Predictions of a model fitted to DFT for materials that may not exist (not simulated directly):

| formula | functional | remark | predicted Tauc gap [eV] |
|---|---|---|---|
| glassy 56.2SiO2-35.7MgO-8.1Al2O3 (mol%) | ML-r2SCAN with HSE06's shift | a learned potential made the glass; this method failed a lab check | 6.1 |
| amorphous Ge41In15Te37Ag7 | ML-r2SCAN with HSE06's shift | a learned potential made the glass; this method failed a lab check | 0.3 |
| glassy As25Ge2Te73 | ML-r2SCAN with HSE06's shift | a learned potential made the glass; this method failed a lab check | 0.6 |
| amorphous Ti48Hf46La6 oxide | ML-r2SCAN with HSE06's shift | a learned potential made the glass; this method failed a lab check | 4.2 |
| glassy 25.2Y2O3-32.2MgO-14.7Ta2O5-28SiO2 (mol%) | ML-r2SCAN with HSE06's shift | a learned potential made the glass; this method failed a lab check | 5.3 |
| glassy W8As3S89 | ML-r2SCAN with HSE06's shift | a learned potential made the glass; this method failed a lab check | 2.0 |
| glassy Hf0.82Ba0.18O1.007N0.542 | ML-r2SCAN with HSE06's shift | a learned potential made the glass; this method failed a lab check | 3.5 |
| amorphous Al53Sr41Si6 oxide | ML-r2SCAN with HSE06's shift | a learned potential made the glass; this method failed a lab check | 5.2 |